Surrogate-model predictions for known or invented materials (not first-principles results):

ML-r2SCAN run on Pu4Y2C3S2Br (space group P-31m) finished: rms Fermi velocity = 1.3 ×10⁵ m/s
ML-r²SCAN+rVV10 run on C12H16AuS8 (space group P1) finished: rms Fermi velocity = 1.8 ×10⁵ m/s
ML-r²SCAN+rVV10 run on PbCuTe2 (space group P4/nmm) finished: rms Fermi velocity = 6.7 ×10⁵ m/s
ML-r2SCAN run on InMg4N3 (space group P63/mmc) finished: rms Fermi velocity = 6.6 ×10⁵ m/s
ML-r2SCAN run on Sr4La3Sn8 (space group C2/m) finished: rms Fermi velocity = 3.1 ×10⁵ m/s
ML-r2SCAN run on MnCu2GaPt (space group P4/nmm) finished: rms Fermi velocity = 6.5 ×10⁵ m/s
ML-r2SCAN run on Mg3PtGa3Si2 (space group P-62m) finished: rms Fermi velocity = 9 ×10⁵ m/s
ML-r2SCAN run on Zr5Ge3Zn (space group P63/mcm) finished: rms Fermi velocity = 3.1 ×10⁵ m/s
ML-r2SCAN run on PtZr2Ti (space group Ama2) finished: rms Fermi velocity = 2.6 ×10⁵ m/s
ML-r²SCAN+U run on V3Ba4Ge3O14 (space group P-3m1) finished: rms Fermi velocity = 1.2 ×10⁵ m/s
ML-r2SCAN run on Y2Ta3Cr4 (space group P41212) finished: rms Fermi velocity = 1.7 ×10⁵ m/s
ML-r2SCAN run on Si2U (space group P21/c) finished: rms Fermi velocity = 2.0 ×10⁵ m/s